## Pb-terminated PbTiO3 (100)–W (110) interface
ML-r2SCAN+rVV10 with HSE06 band edges results
electron barrier height: 0.67 eV

## tetragonal Mn3Ga (001) deposited on tetragonal AgInS2 (110)
ML-r2SCAN+rVV10 results
remark: this method failed a lab check
work per unit area to separate the interface into two free surfaces: 2.09 J m⁻²

## amorphous Se18Ga40S42
an ML model of a learned potential results
density: 3.66 g/cm³

## Cu3POSe3 (space group Cm), Ge_{Se}
an ML model of the study of a defect (r2SCAN, against HSE06's band edges) results
remark: further charges may be stable
defect formation energy at mid-gap under the most favorable growth conditions: 2.85 eV

## Sr6AlSn5N3 (space group Pmn21)
ML-HSE06 hybrid DFT results
estimated band gap: 0.00 eV

## Zr4N5 (0 0 1) surface (space group C2/m)
ML-r2SCAN meta-GGA results
work function Φ: 3.67 eV

## CdSb2O6 (space group P42/mnm)
ML-r2SCAN meta-GGA results
m_h*: 2.12 m_0

## ordered Mg0.75Hg0.25S (space group P-43m), Li_{Hg}
an ML model of the study of a defect (r2SCAN, against HSE06's band edges, with one trapped carrier's self-interaction removed) results
remark: further charges may be stable
defect formation energy at mid-gap under the most favorable growth conditions: 0.49 eV

## a-Si0.64Sc0.24Ti0.12O1.716N0.11
an ML model of a learned potential results
density: 2.68 g/cm³

## ScIr3B4 (space group P63/m)
ML-r2SCAN meta-GGA results
formation energy per atom: -0.61 eV atom⁻¹

## Zr6CuSi2Ni3P3 (space group P4/mmm)
ML-r2SCAN meta-GGA results
bulk resistivity at room temperature: 47 μΩ·cm

## Ba impurity in Pt at T = 500 K
ML-r2SCAN meta-GGA results
free energy of solute segregation to grain boundaries: -1.99 eV

## Mo2Ir2N (0001) surface (space group P63/mmc)
ML-r2SCAN meta-GGA results
surface formation energy: 2.16 J m⁻²

## ordered PbI0.75Br1.25 (0001) surface (space group P3m1)
ML-r2SCAN+rVV10 results
ionization potential (IP): 6.71 eV

## BeGa4Sb4Te3S3 (space group Pccm)
ML-HSE06+D3 results
estimated band gap: 1.11 eV

## Zr5InC2N (space group P-1)
ML-r2SCAN meta-GGA results
bulk resistivity at room temperature: 49 μΩ·cm